Estimates for ideal, clean interfaces

{"compound": "Hf2Ge(112)/La2BiO2(103) interface", "method": "surrogate r2SCAN+rVV10", "interfacial work of separation [J m⁻²]": 2.02}